A fitted model's guesses (not first-principles results)

1. cubic In₃AlO₆ [Ia3̄], Sn substitutional on In: ML-DD-RSH-CAM (remark: further charges may be stable) transition level above valence band (+1/0) 4.25 eV
2. MgCdSe2 [R3m]: ML-r2SCAN+rVV10 shear modulus 15.5 GPa